Values estimated by a neural network (not calculations)

Compound	Space group	Method	α_direct at λ = 589 nm [per μm]
Cs3K3Li4ZnSb4	#166	ML-r²SCAN+rVV10 shifted to the HSE06 gap	3.5
CsGaMgBr6	#149	ML-r²SCAN+rVV10 shifted to the HSE06 gap	0.0
C7H7NO6Sr	P-1	ML-r²SCAN+rVV10 shifted to the HSE06 gap	0.0
Fe9Al7O24	P1	ML-r²SCAN+U shifted to the HSE06 gap	0.0
LiCu(CO3)F	#26	ML-r²SCAN shifted to the HSE06 gap	0.0
Ca2Pd(SeO3)2	#12	ML-r²SCAN shifted to the HSE06 gap	0.0
Cs3Al2P3	#11	ML-r²SCAN shifted to the HSE06 gap + SOC	0.8
Pb10O4(SbO3)3I3	#9	ML-r²SCAN shifted to the HSE06 gap	0.0